Surrogate-model predictions

According to estimated r2SCAN+rVV10, the cubic VN(100)/trigonal MgAl2C2(0001) interface (remark: this method failed a lab check: work of separation) has an interface separation energy of 1.5 J/m².